# Learned estimates of DFT results for known or invented materials (not first-principles results)

ML-HSE06 + spin-orbit coupling run on InAs1−xPx (x = 0.5625)/Ge1−xSnx (x = 0.125) interface on InP(001) (remark: this method failed a lab check) finished: conduction band offset of Ge0.875Sn0.125 with respect to InAs0.4375P0.5625 = -0.07 eV
ML-r2SCAN+rVV10 run on a-TeO2–Bi2O3 (66.7 mol% TeO2, 33.3 mol% Bi2O3) (remark: a learned potential made the glass) finished: energy of formation from the elements = -1.23 eV atom⁻¹
ML-r2SCAN+rVV10 run on CuCo4Mo3Ge4 (I-42m) finished: formation energy per atom = -0.08 eV atom⁻¹
ML-HSE06 run on Ir2AgNaSe4 (C2), (20-1) surface, from the bulk band edges finished: valence band maximum below the vacuum level = 4.89 eV
ML-r2SCAN+rVV10 with HSE06 band edges run on Cd(0001) on Sn-ended SrSnO3(010) (orthorhombic perovskite structure) finished: n-type barrier height = 0.67 eV
ML-HSE06 run on Sn2WO6 (P21/c) finished: high-frequency relative permittivity = 5.29
ML-r²SCAN run on Sr6Ge5N2 (Pmmn) finished: compression modulus = 48.3 GPa
ML-r²SCAN run on Mn4CaSe8 (R-3m) finished: formation energy per atom = -0.92 eV atom⁻¹